Surrogate-model predictions

| Compound | Functional | Remark | Result |
|---|---|---|---|
| TaS₂(0001) [P6₃/mmc] on top of Ir₄Si₅(001) [P2₁/m] | ML-estimated r2SCAN+rVV10 | - | work of interfacial separation 1.4 J/m² |
| TiSi(110) [Pnma] on top of Hf₂Te(001) [C2/m] | ML-estimated r2SCAN+rVV10 | - | work of interfacial separation 1.4 J/m² |
| Pd₃Te₂(010) [Cmcm] on top of Ge(100) [Fd3̄m] | ML-estimated r2SCAN+rVV10 | this method failed a lab check: work of separation | work of interfacial separation 2.4 J/m² |
| Au(001)–SrF₂(110) interface | ML-estimated r2SCAN+rVV10 | this method failed a lab check: a work of adhesion's change between two substrates | work of separation (WoS) 0.5 J/m² |